Estimated by a model fitted to DFT

| crystal | functional | remark | work of separation [J/m²] |
|---|---|---|---|
| film of LaMg3(110) on MgSc2S4(110) | ML-predicted r2SCAN+rVV10 | this method failed a lab check: work of separation | 1.28 |
| Fm-3m YP(100) on I4/mmm In(101) | ML-predicted r2SCAN+rVV10 | - | 0.89 |
| I4/mmm Ca4P2O(001) on Pm-3m TlBr(100) | ML-predicted r2SCAN+rVV10 | - | 0.46 |
| P63/m Nb3S4(10-10) on P213 PdGa(100) | ML-predicted r2SCAN+rVV10 | - | 1.59 |
| Pm-3m FeNi3(111) on P63/mmc Zr(0001) | ML-predicted r2SCAN+rVV10 | - | 4.58 |
| BaWO4(101)/K(110) interface | ML-predicted r2SCAN+rVV10 | this method failed a lab check: a work of adhesion's change between two substrates | 0.63 |
| film of SrGeTeO6(11-22) on AlSb(111)A | ML-predicted r2SCAN+rVV10 | - | 2.15 |
| film of KF(100) on Ba3SiO5(001) | ML-predicted r2SCAN+rVV10 | - | 0.42 |
| R-3m Tl2O(0001) on I4/mmm Ba3In2O6(001) | ML-predicted r2SCAN+rVV10 | - | 0.42 |
| film of Ti3Ge(110) on NbSi2(10-11) | ML-predicted r2SCAN+rVV10 | - | 3.41 |
| film of Mo5Si3(100) on In2Si2O7(010) | ML-predicted r2SCAN+rVV10 | this method failed a lab check: work of separation | 2.78 |
| Nb(110) on Si3N4(0001) (β-silicon nitride structure) | ML-predicted r2SCAN+rVV10 | this method failed its lab check | 3.4 |
| Pm-3m RuAl(111) on P6/mmm LaCu2(0001) | ML-predicted r2SCAN+rVV10 | - | 4.77 |
| Pnma Fe3C(010) on Fd-3m LuRh2(111) | ML-predicted r2SCAN+rVV10 | - | 4.72 |
| film of TiH2(101) on V2Se9(110) | ML-predicted r2SCAN+rVV10 | this method failed a lab check: work of separation | 1.07 |
| film of cubic La(110) on Zr2Si(101) | ML-predicted r2SCAN+rVV10 | - | 2.56 |
| LaOCl(001)/Pd(111) interface | ML-predicted r2SCAN+rVV10 | this method failed a lab check: a work of adhesion's change between two substrates | 0.72 |
| film of BP(111)B on BaPdS2(110) | ML-predicted r2SCAN+rVV10 | - | 0.66 |
| Fm-3m Au(111) on P3121 GeO2(10-10) | ML-predicted r2SCAN+rVV10 | this method failed a lab check: work of separation | 1.48 |
| film of Sr2Nb5O9(001) on LaCuOSe(102) | ML-predicted r2SCAN+rVV10 | this method failed a lab check: work of separation | 1.2 |
| film of Pt(110) on V3Si(100) | ML-predicted r2SCAN+rVV10 | - | 5.96 |
| RuAl(110) on V-ended V3Si(001) (A15 structure) | ML-predicted r2SCAN+rVV10 | this method has passed no lab check, and failed one on pairs that react | 4.21 |
| film of NiSi(111) on LaZn(100) | ML-predicted r2SCAN+rVV10 | - | 3.13 |
| film of SrTiN2(001) on AgBr(100) | ML-predicted r2SCAN+rVV10 | - | 1.29 |